At the ML-r2SCAN meta-GGA level, CsY4Ge5 in Cmcm shows a heat of formation of -0.78 eV per atom.
According to ML-r2SCAN meta-GGA, Ba4Pd3O9 in P1 has a heat of formation of -1.89 eV per atom.
According to ML-r2SCAN meta-GGA, Sc5Mn2C7 in Cmmm has a heat of formation of -0.50 eV per atom.
According to ML-r2SCAN+rVV10, MnZnBi7TeSe12 in R3m has a heat of formation of -0.44 eV per atom.
At the ML-r2SCAN meta-GGA level, Y2Ni4PtAs3 in P-4m2 shows a heat of formation of -0.82 eV per atom.
At the ML-r2SCAN meta-GGA level, InNi2O3 in Pna2_1 shows a heat of formation of -1.20 eV per atom.
According to ML-r2SCAN meta-GGA, SrCa2Ti2O7 in P4_2/mnm has a heat of formation of -3.41 eV per atom.
At the ML-r2SCAN meta-GGA level, Rb6PdSi2 in R-3m shows a heat of formation of -0.02 eV per atom.